Estimates for ideal, clean interfaces

| formula | method | work of separation (WoS) [J/m²] |
|---|---|---|
| Im-3m Na(110) on P3121 IrGe4(0001) | estimated r²SCAN+rVV10 | 1.36 |